Q: What does an ML model of the study of a defect (r²SCAN+rVV10, against HSE06's band edges, with one trapped carrier's self-interaction removed) give for substitutional nitrogen on the tellurium site (NTe) in SnCdCs2Te4 (#15) (remark: further charges may be stable)?
A: The defect formation energy for a midgap Fermi level, minimized over the allowed atomic chemical potentials is 3.7 eV.

Task: estimate the ML-r2SCAN meta-GGA result for Ca5GeP2 (#119).
Answer: hole effective mass 0.7 m_0

Task: estimate the ML-r2SCAN meta-GGA result for TaTiGdO6 (#33).
Answer: static dielectric constant κ 40

Q: What does ML-HSE06 hybrid DFT give for GaMgAgTe3 (#9)?
A: The estimated energy band gap is 1.6 eV.

Task: estimate the ML-HSE06 hybrid DFT result for Mo2Cs2O7 (#4).
Answer: ε_inf 2.8

Task: estimate the ML-r2SCAN meta-GGA result for W3PbSe6 (#193).
Answer: K0 54 GPa

Q: What does ML-HSE06 hybrid DFT give for Sn on In's site in InAl2P3 (Cc) (remark: further charges may be stable)?
A: The ε(+/0) − Ev is 2.2 eV.

Q: What does ML-r²SCAN, quasi-harmonic to first order give for SnTi9ZrHf2O26 (#15)?
A: The mean linear thermal expansion coefficient at 300 K from r2SCAN is 7 10⁻⁶/K.

Q: What does ML-HSE06 hybrid DFT give for amorphous As28Ge30Ga6S36 (remark: a learned potential made the glass)?
A: The estimated energy gap excluding band tails is 1.9 eV.

Task: estimate the ML-r²SCAN with HSE06 band edges result for substitutional nitrogen on the oxygen site (NO) in YOF (#14) (defect formation energy minimized over growth conditions) (remark: further charges may be stable).
Answer: defect formation energy E^f for a mid-gap Fermi level 1.5 eV

Task: estimate the ML-r²SCAN with HSE06's shift result for Zr0.8Si0.2O0.8N0.8 glass (remark: a learned potential made the glass; this method failed a lab check).
Answer: estimated optical band gap (Tauc) 3.2 eV

Task: estimate the ML-r2SCAN meta-GGA result for RaCuSn6 (P4/mmm).
Answer: estimated energy band gap 0.0 eV

Q: What does ML-HSE06 hybrid DFT give for InZnKSe3 (#63)?
A: The estimated energy band gap is 1.8 eV.

Task: estimate the ML-r²SCAN with HSE06 band edges result for a silicon interstitial (Si_i) in Mn3Si2GeO9 (#15) (defect formation energy minimized over growth conditions) (remark: further charges may be stable).
Answer: defect formation energy E^f for a mid-gap Fermi level 5.6 eV

Task: estimate the ML-r²SCAN with HSE06 band edges result for CoSn2 on InAlP2(110) (remark: this method failed a lab check).
Answer: electron Schottky barrier 1.2 eV

Task: estimate the ML-r2SCAN meta-GGA result for ZrSc2Te (#63).
Answer: K0 79 GPa

Q: What does ML-r2SCAN meta-GGA give for the interface between BaSi6 and InGaP2(001)?
A: The interfacial energy per unit area (γ_int) is -0.7 J/m2.

Q: What does ML-r²SCAN+rVV10 give for Nb43Sc39Se18 glass (remark: a learned potential made the glass)?
A: The dens. is 5.6 g/cm3.

Task: estimate the ML-r2SCAN meta-GGA result for Ge39As6S55 glass (remark: a learned potential made the glass).
Answer: static dielectric constant ε0 12

Q: What does ML-r2SCAN meta-GGA give for Ca4Si3GeO16 (#166) (remark: without LO-TO splitting)?
A: The top zone-centre optical mode is 1110 cm⁻¹.

Task: estimate the ML-HSE06 hybrid DFT result for La6Si5Ge2O20 (#2).
Answer: estimated energy band gap 4.4 eV

Q: What does ML-r2SCAN meta-GGA give for a dilute Pt impurity in La (#194)?
A: The solution energy relative to the elemental solute is -1.6 eV.

Task: estimate the ML-r2SCAN meta-GGA result for RhZrSe2 (#62).
Answer: estimated energy band gap 0.0 eV

Task: estimate the ML-r²SCAN+rVV10 result for monolayer MoSSe (Se side down) on RhTe2.
Answer: unrelaxed W_sep 0.3 J/m2